Surrogate-model predictions for possibly hypothetical materials

amorphous Hf₀.₉₃Mg₀.₀₇O₀.₇₇N₀.₇₇ by ML-DFT-r2SCAN (remark: a learned potential made the glass) → ε_s 24
amorphous Hf66Si19Fe15 oxide by ML-DFT-r2SCAN (remark: a learned potential made the glass) → ε_s 15
amorphous Ge₅Sb₄₄Se₅₁ (at.%) by ML-DFT-r2SCAN (remark: a learned potential made the glass) → ε_s 27
amorphous Si73Y16Al11 oxide by ML-DFT-r2SCAN (remark: a learned potential made the glass) → ε_s 6.0
amorphous In53Ta34Zn13 oxide by ML-DFT-r2SCAN (remark: a learned potential made the glass) → ε_s 18
amorphous In80Zn13Nb7 oxide by ML-DFT-r2SCAN (remark: a learned potential made the glass) → ε_s 17
amorphous Nb₂O₅–CaO (77 mol% Nb₂O₅, 23 mol% CaO) by ML-DFT-r2SCAN (remark: a learned potential made the glass) → ε_s 22
amorphous Ge35Se43Te22 by ML-DFT-r2SCAN (remark: a learned potential made the glass) → ε_s 14